1. ZnSe(110)–VB2 interface: ML-DFT-r2SCAN interfacial energy 1.7 J/m2
2. AlN(000-1)–Cu2Sb interface: ML-DFT-r2SCAN interfacial energy 1.9 J/m2
3. Yb on GaSb(110): ML-DFT-r2SCAN interfacial energy -2.4 J/m2
4. Si(100)–YGa2 interface, with interfacial Al: ML-DFT-r2SCAN interfacial energy 0.7 J/m2